Neural-network predictions for materials that may not exist.

With ML-r²SCAN+U+rVV10 and HSE06, we obtain for Cl6 Cs2 Mn1 (Fm-3m) an electronic dielectric constant of 3.34.

With ML-r2SCAN meta-GGA, we obtain for F and I on each other's sites in Rb(IF5)2(HF2) (I4/mcm) (charge: 0) a close anti-site pair energy of 1.27 eV.

Calculations on Ca1 Cu2 Ho2 In10 Sn8 (P-3) with ML-r2SCAN meta-GGA yield a bulk resistivity at room temperature of 50 μΩ cm.

Calculations on As1 Be3 N1 (F222) with ML-r2SCAN meta-GGA yield a hole mass of 0.49 mₑ.